Values estimated by a neural network for possibly hypothetical materials.

Task: estimate the ML-r2SCAN result for HfRbKO3 [#15].
Answer: electronic contribution to the dielectric constant from r2SCAN 2.96

Task: estimate the ML-r2SCAN and r2SCAN+rVV10 result for C30H28N6NiO4S2 [#2].
Answer: ε_∞ 3.17

Q: What does ML-HSE06 give for CoLaAsO6 [#5]?
A: The ε_∞ is 4.74.

Q: What does ML-HSE06 give for Pt3Zn2MgSeS5 [#4]?
A: The ε_∞ is 7.46.

Q: What does ML-r2SCAN give for AgCuGd2O6 [#148]?
A: The ε_∞ is 11.6.

Q: What does ML-r2SCAN give for Ta2Sr4O9 [#176]?
A: The electronic contribution to the dielectric constant from r2SCAN is 3.42.

Q: What does ML-HSE06 give for BaP2N4 [#9]?
A: The ε_∞ is 4.07.

Q: What does ML-r2SCAN give for Hf4SrN6 [#63]?
A: The ε_∞ is 8.6.

Q: What does ML-r2SCAN give for In3NaS5 [#12]?
A: The ε_∞ is 6.37.

Q: What does ML-HSE06, on the structure from HSEsol give for Rb3V4O13Al [#143]?
A: The electronic contribution to the relative permittivity at the HSE06 level is 2.93.

Task: estimate the ML-HSE06 result for MgCr7CuGe3Bi3O23 [#12].
Answer: ε_∞ 4.59

Task: estimate the ML-r2SCAN result for Sr(OH)Cl [P63mc].
Answer: ε_∞ 2.65

Q: What does ML-r2SCAN give for LaAsS3 [#62]?
A: The ε_∞ is 8.8.

Task: estimate the ML-r2SCAN result for Tb6Pr9Br5O20 [P21].
Answer: electronic contribution to the dielectric constant from r2SCAN 4.13

Task: estimate the ML-r2SCAN result for AgSbS2 [#15].
Answer: electronic contribution to the dielectric constant from r2SCAN 8.3

Task: estimate the ML-HSE06 result for AuCa4Sb3 [#9].
Answer: ε_∞ 11.9